Estimates, from a fitted model

For each compound: ML-estimated formation enthalpy [eV/atom]; ML-estimated Debye temperature [K]; ML-estimated melting temperature [kelvin]; ML-estimated thermal conductivity [W/(m K)]; ML-estimated hardness H [gigapascals]
F4NaTm = -4.0 358 1177 4.0 1.9
GaBi3I9Br3 = -0.53 109 558 0.32 0.71
Cs3MoN3 = -0.47 163 931 1.3 2.0
NaTbO2 = -3.1 430 2174 4.6 4.7
TiGa = -0.48 452 1736 30 4.2
K3Sc2Au3F18 = -2.5 218 764 1.1 2.0
HoNbS4 = -1.6 286 1615 1.7 2.9
Yb6Ho5Ag21Rh2 = -0.35 193 1102 27 2.3